crystal & space group & theory & remark & result \\
\hline
Mg$_5$Zr$_3$GaSnPt$_2$ & Pmmm & ML-r2SCAN & - & cohesive energy with SOC 4.0 eV/atom \\
CaLi$_2$Sb$_3$ & I4/mmm & ML-r2SCAN+rVV10 & - & R at λ = 633 nm 73 % \\
Ti$_{21}$Cu$_4$Ni$_7$ & C222 & ML-r2SCAN & - & Debye temperature 398 K \\
SnGd$_2$Te$_4$ & R$\bar{3}$m & ML-r2SCAN+rVV10 shifted to the HSE06 gap & - & refractive index at 589 nm (E ⊥ c) 4.3 \\
Tl2SnClF5 & I4mm & ML-r2SCAN+rVV10 shifted to the HSE06 gap & - & refractive index n (λ = 589 nm) 1.8 \\
CuPtGaO4 & Imma & ML-r2SCAN & - & predicted minimum direct band gap with spin-orbit coupling 0.7 eV \\
Li$_2$Fe(TeO$_3$)$_2$ & P2$_1$/c & ML-r2SCAN & - & maximum atomic magnetic moment μ$_{max}$ 3.3 μB \\
In$_8$GeSb$_2$As$_3$Se$_{22}$ & P$\bar{4}$ & ML-r2SCAN & - & magnetic moment per atom 0.00 μ_B/atom \\
Ga(010) on Ti-ended TiB2(0001) (aluminium diboride structure) & - & ML-r2SCAN+rVV10 & this method failed a lab check & metal–substrate work of adhesion W$_a$ (not exceeding 2σ_metal) 2.6 J/m^2 \\
BaAg$_2$SiPoS$_3$ & P1 & ML-r2SCAN+rVV10 and r2SCAN & - & maximum shear piezoelectric coefficient d 28 pC/N \\
Pt$_3$Te$_4$ (0001) on a MgTe$_2$ (100) substrate & - & ML-r2SCAN+rVV10 & - & closest atomic contact across the interface 3.3 angstrom \\
Zn$_6$In$_6$CuAu & P4/nbm & ML-r2SCAN & - & −ε$_1$/ε$_2$ at 633 nm 1.7 \\
TiCF$_7$ & P2 & ML-r2SCAN+U and HSE06 & - & stiffness coefficient c$_{11}$ 35 GPa \\
P63/mmc MoSe2(0001) on R-3m Ba3V2O8(01-12) & - & ML-r2SCAN+rVV10 & - & interface dipole barrier 0.3 eV \\
BaIn2P2 & R-3m & ML-r2SCAN+rVV10 and r2SCAN & - & ω$_{LO}$,max 294 cm-1 \\
BeGaSb2 & I-42d & ML-r2SCAN+rVV10 & - & v$_F$,rms 6.0 ×10⁵ m/s \\